Estimates for ideal, clean interfaces

Within ML-predicted r²SCAN+rVV10, a hexagonal Ru2B3(10-11)/fcc Cu(111) stack is found to have a work of separation of 3.68 J/m².

Within ML-predicted r²SCAN+rVV10, a hexagonal Sr(0001)/orthorhombic Pd2B(010) stack is found to have a work of separation of 2.3 J/m².

Within ML-predicted r²SCAN+rVV10, an α-Al(110)/L12 ScRh3(110) stack is found to have a work of separation of 6 J/m².

Y(0001) on top of Ti-ended 211 MAX-structured Ti2AlN(0001) was studied in ML-predicted r²SCAN+rVV10 (remark: this method has passed no lab check, and failed one on pairs that react), where its work of separation equals 3.31 J/m².

a cubic TiC(100)/cubic ZnGa2O4(100) stack was studied in ML-predicted r²SCAN+rVV10 (remark: this method failed a lab check: work of separation), where its work of separation equals 1.49 J/m².

R-3m Ca2PI(10-14) on I-4 ZnIn2Te4(001) was studied in ML-predicted r²SCAN+rVV10, where its work of separation equals 0.77 J/m².

I4/mmm MoSi2(001) on I4/m Ti4O5(001) was studied in ML-predicted r²SCAN+rVV10, where its work of separation equals 2.34 J/m².

Within ML-predicted r²SCAN+rVV10, Fm-3m RbI(110) on Fd-3m C(110) is found to have a work of separation of 0.36 J/m².

a NaCl-type TbTe(100)/cubic ZnGa2O4(100) stack was studied in ML-predicted r²SCAN+rVV10 (remark: this method failed a lab check: work of separation), where its work of separation equals 2.24 J/m².

Within ML-predicted r²SCAN+rVV10, a cubic LuPd(111)/monoclinic AsS2(100) stack (remark: this method failed a lab check: work of separation) is found to have a work of separation of 3.82 J/m².

Within ML-predicted r²SCAN+rVV10, a bcc Cs(110)/pyrochlore La2Zr2O7(110) stack (remark: this method failed a lab check: work of separation) is found to have a work of separation of 0.34 J/m².

Within ML-predicted r²SCAN+rVV10, Pm-3m Sc3InN(100) on P-3m1 SrMg2N2(0001) (remark: this method failed a lab check: work of separation) is found to have a work of separation of 1.59 J/m².